Learned estimates of DFT results for known or invented materials (not simulated directly)

crystal	space group	functional	remark	result
Au₃ZrGe₂	C2/m	ML-r2SCAN	-	plasma frequency ωp 3.22 eV
PtSi/O-terminated diamond(110) Schottky contact	-	ML-r2SCAN with HSE06 band edges	this method failed a lab check	Schottky barrier to the conduction band 3.34 eV
a-SiBBaON (27.9 at.% Si, 6.4 at.% B, 3.4 at.% Ba, 49.2 at.% O and 13.1 at.% N)	-	ML-r2SCAN with HSE06's shift	a learned potential made the glass; this method failed a lab check	estimated Tauc gap 5.59 eV
P4₂/m PdS(110)/P4̄m2 Si₃Ge(210) [diamond structure (310)] stack, lattice match 2	-	ML-r2SCAN+rVV10	this method failed a lab check	work of interfacial separation 1.88 J/m²